Estimated by a model fitted to DFT

{"compound": "Mo5Si3(101) on As2Te3(100)", "method": "ML-estimated r²SCAN+rVV10", "remark": "this method failed a lab check: work of separation", "work of interfacial separation [J/m2]": 2.3}
{"compound": "tetragonal MoO2(001) on BaO(100)", "method": "ML-estimated r²SCAN+rVV10", "remark": "this method failed a lab check: work of separation", "work of interfacial separation [J/m2]": 1.16}
{"compound": "Ir2Si(001) on NbP(103)", "method": "ML-estimated r²SCAN+rVV10", "work of interfacial separation [J/m2]": 3.15}
{"compound": "Ta2C(01-11) on ZrGeO4(103)", "method": "ML-estimated r²SCAN+rVV10", "remark": "this method failed a lab check: work of separation", "work of interfacial separation [J/m2]": 2.56}
{"compound": "Fm-3m ScAs(100) on Pm-3m TbMg(110)", "method": "ML-estimated r²SCAN+rVV10", "work of interfacial separation [J/m2]": 1.58}
{"compound": "V3Sn(111) on RbSmO2(0001)", "method": "ML-estimated r²SCAN+rVV10", "remark": "this method failed a lab check: work of separation", "work of interfacial separation [J/m2]": 0.55}
{"compound": "Ni3Se2(10-11) on ZrTe3(001)", "method": "ML-estimated r²SCAN+rVV10", "work of interfacial separation [J/m2]": 0.54}
{"compound": "Pd(111) on Co2MnGa(111)", "method": "ML-estimated r²SCAN+rVV10", "work of interfacial separation [J/m2]": 4.48}
{"compound": "Hf(0001) on MgPd(110)", "method": "ML-estimated r²SCAN+rVV10", "work of interfacial separation [J/m2]": 3.2}
{"compound": "P63/m Nb3S4(10-10) on Fm-3m CaF2(111)", "method": "ML-estimated r²SCAN+rVV10", "remark": "this method failed a lab check: work of separation", "work of interfacial separation [J/m2]": 0.89}
{"compound": "YB6(110) on BaZrO3(110)", "method": "ML-estimated r²SCAN+rVV10", "remark": "this method failed a lab check: work of separation", "work of interfacial separation [J/m2]": 2.02}
{"compound": "Nb21S8(110) on CaPdF6(01-12)", "method": "ML-estimated r²SCAN+rVV10", "remark": "this method failed a lab check: work of separation", "work of interfacial separation [J/m2]": 5.77}
{"compound": "V(110)/LiAlO2(100) interface", "method": "ML-estimated r²SCAN+rVV10", "remark": "this method failed a lab check: a work of adhesion's change between two substrates", "work of separation (WoS) [J/m2]": 0.87}
{"compound": "TiSe(10-10) on Mo3Ga(100)", "method": "ML-estimated r²SCAN+rVV10", "work of interfacial separation [J/m2]": 2.62}
{"compound": "Au(111) on Bi2Se3O10(100)", "method": "ML-estimated r²SCAN+rVV10", "remark": "this method failed a lab check: work of separation", "work of interfacial separation [J/m2]": 0.38}
{"compound": "TbZn(111) on Hf2S(0001)", "method": "ML-estimated r²SCAN+rVV10", "work of interfacial separation [J/m2]": 3.08}